# Neural-network predictions for materials that may not exist (not first-principles results)

1. Ta4P3N3F2 (P21): ML-DFT (r2SCAN) (remark: without LO-TO splitting) highest zone-center phonon 769 cm-1
2. amorphous Si–P–Nb–O (23.3 at.% Si, 4.5 at.% P, 4.1 at.% Nb and 68.1 at.% O): ML-r2SCAN with HSE06's shift (remark: a learned potential made the glass; this method failed a lab check) predicted Tauc gap 4.90 eV
3. SrZnCl2F2 (Cmc21), (0 1 0) face: ML-DFT (r2SCAN) ionization potential 7.79 eV
4. Sr6Pu2Ti3PbO18 (P-1): ML-DFT (r2SCAN) predicted band gap 0.93 eV
5. Ag2Pd3Se6 (C2/m), (0 1 0) face: ML-r2SCAN+rVV10 surface energy 0.61 J/m2
6. LiAlC (R-3m), at 300 K: ML-DFT (r2SCAN) isotopically pure lattice thermal conductivity 26.0 W/(m K)
7. amorphous Zn–Si–Ta–La–O (30.4 at.% Zn, 4.8 at.% Si, 4.3 at.% Ta, 3.9 at.% La and 56.6 at.% O): ML-DFT (r2SCAN) (remark: a learned potential made the glass) static dielectric constant 14.4
8. a-ZrO2–NiTc interface: ML-DFT (r2SCAN) (remark: a learned potential made the glass) unrelaxed work of separation 2.29 J/m²
9. junction between β-Ga1.5In0.5O3 and β-In0.25Al0.75GaO3 grown on β-In2O3(010): an ML model of a dielectric-dependent hybrid with spin–orbit coupling (remark: this method failed a lab check) electron barrier from the first layer into the second 0.72 eV
10. Zr5Rh6Zn (Cm): ML-DFT (r2SCAN) predicted band gap 0.00 eV
11. amorphous AlSnTe (atomic ratio Al:Sn:Te = 38:24:38): ML-DFT (r2SCAN) (remark: a learned potential made the glass) static dielectric constant 18.9
12. amorphous SiO2/HfO2 with a mixed-oxide dipole layer (75% Nb, 25% Eu): ML-DFT (r2SCAN) (remark: a learned potential made the glass; this method failed a lab check; the HfO2 is largely crystalline) threshold shift -0.209 V